# Properties predicted by machine learning

With ML-r²SCAN+rVV10, we obtain for monoclinic ErNa2RbI6 in C2, monoclinic (remark: 4f levels left out) a predicted band gap Eg of 4.00 eV.
With ML-r2SCAN, we obtain for tetragonal LaLiSb2F10 in I41/a, tetragonal an E_form of -3.14 eV atom⁻¹.
Calculations on Im-3m Cr(111) on R3m InSe(0001) with ML-r²SCAN+rVV10 with HSE06 band edges (remark: this method failed a lab check) yield a ΦBn of 0.70 eV.
Calculations on the interface between CoSn2 and α-Ga2O3(0001) with ML-r²SCAN with HSE06 band edges (remark: this method failed a lab check) yield a ΦBn of 1.42 eV.
With ML-r2SCAN, we obtain for the Zr3Co/amorphous HfO2 interface (remark: a learned potential made the glass) a rigid work of separation of 3.51 J/m^2.
With an ML model of a dielectric-dependent hybrid + spin-orbit coupling, we obtain for BaTiO3/YSc0.5Lu0.5O3 grown on Ca0.5Pb0.5HfO3(001) (remark: this method failed a lab check) an electron barrier from BaTiO3 into YSc0.5Lu0.5O3 of 3.45 eV.
Calculations on KLiTiO3 in Cmcm with ML-r2SCAN yield a CBM effective mass of 2.00 m_0.
Calculations on β-Al0.75In0.25GaO3/β-Al1.25In0.5Ga0.25O3 grown on β-Al0.75Ga1.25O3(010) with an ML model of a dielectric-dependent hybrid + spin-orbit coupling (remark: this method failed a lab check) yield a hole barrier from β-Al0.75In0.25GaO3 into β-Al1.25In0.5Ga0.25O3 of 0.15 eV.
With ML-r2SCAN, we obtain for the hexagonal Pb3Zr4C2(0001) surface in P63/mmc, hexagonal a specific surface energy of 0.20 J/m^2.
With ML-r²SCAN+rVV10 with HSE06 band edges, we obtain for the BiTaO4(010)/Ga2Te5(121) interface a hole barrier from BiTaO4 into Ga2Te5 of -1.48 eV.
Calculations on orthorhombic Ag3AsSe3 in Pmn21, orthorhombic with ML-r²SCAN and r²SCAN+rVV10 yield a static dielectric constant κ of 12.5.
With ML-r2SCAN, we obtain for trigonal ZrCa3P4 in P3m1, trigonal a G of 40.1 GPa.
With ML-r2SCAN, we obtain for the hexagonal AlSe(10-12) surface in P63/mmc, hexagonal an ionization potential (IP) of 5.61 eV.
With ML-r²SCAN+rVV10, we obtain for the Rh(001)/CaTiO3(001) (orthorhombic perovskite structure) interface (remark: this method failed a lab check) a work of separation of 1.52 J/m^2.
Calculations on monoclinic Ga3AlAs3P in Pm, monoclinic with ML-HSE06 with spin-orbit coupling yield a predicted band gap Eg of 1.75 eV.
Calculations on neutral Va_Sn in rhombohedral SnGeSb2 in R-3m, rhombohedral (in the tin-rich limit) with ML-r²SCAN+rVV10 yield an E_f of 0.68 eV.
Calculations on substitutional vanadium on the Sb site in triclinic Sb8Se9S3 in P-1, triclinic with an ML model of the study of a defect (r²SCAN+rVV10, against HSE06's band edges) (remark: further charges may be stable) yield a ΔEf of the defect at midgap under optimal growth conditions for its formation of 1.10 eV.
Calculations on the Li(110)/TiO2(110) (brookite structure) interface with ML-r²SCAN+rVV10 (remark: this method failed a lab check) yield a work of separation of 2.12 J/m^2.
Calculations on In0.5625Al0.1875Ga0.25P/AlP on Al0.1875Ga0.8125Sb(001) with ML-HSE06 + spin-orbit coupling (remark: this method failed a lab check) yield an electron barrier from In0.5625Al0.1875Ga0.25P into AlP of -0.20 eV.
Calculations on amorphous Si68La27Mo5 oxynitride with 31% N with ML-r2SCAN (remark: a learned potential made the glass) yield a formation energy per atom of -2.50 eV atom⁻¹.
With ML-r²SCAN+rVV10, we obtain for the orthorhombic TiBaCs2Se5(1 0 0) surface in Pnma, orthorhombic (from the bulk band edges) an ionization potential (IP) of 4.16 eV.
With ML-r²SCAN+rVV10, we obtain for Ti3Al(10-10)/CdAs2(110) (remark: this method failed a lab check) a work of separation of 2.78 J/m^2.
Calculations on hexagonal Co(0001) on top of AlGaN2(110) [wurtzite (10-10)], coincidence cell 2 with ML-r²SCAN+rVV10 with HSE06 band edges (remark: this method failed a lab check) yield a ΦBn of 2.03 eV.
With ML-r2SCAN, we obtain for orthorhombic TaON in Cmcm, orthorhombic an electronic contribution to the dielectric constant from r2SCAN of 6.86.
With ML-r2SCAN, we obtain for the interface between ZrPt3 and H-terminated diamond(100) an areal energy density of the interface of 2.05 J/m^2.
With ML-r²SCAN+rVV10, we obtain for La2SiO5(010)/BaS3(100) (remark: this method failed a lab check) a work of separation of 0.72 J/m^2.
With ML-r2SCAN, we obtain for the crystalline Cd/amorphous ZrO2 interface (remark: a learned potential made the glass) a rigid work of separation of 0.36 J/m^2.
With ML-r2SCAN, we obtain for amorphous Ti80W20 oxide (remark: a learned potential made the glass) a static dielectric constant of 25.2.
Calculations on Zn0.8125Mg0.1875Te/Al0.5Ga0.5As on GaAs(001) with ML-HSE06 + spin-orbit coupling (remark: this method failed a lab check) yield an electron barrier from Zn0.8125Mg0.1875Te into Al0.5Ga0.5As of -0.11 eV.
Calculations on SnTe(100)/ScAl3(111) with ML-r²SCAN+rVV10 (remark: this method failed a lab check) yield a work of separation of 1.10 J/m^2.
Calculations on monoclinic MgIrCa2 in Cm, monoclinic with ML-r2SCAN yield a predicted band gap Eg of 0.00 eV.
With ML-r²SCAN+rVV10 with HSE06 band edges, we obtain for the Bi2In4S9(100)/K2S(110) interface, coincidence cell 3 a hole barrier from Bi2In4S9 into K2S of -0.66 eV.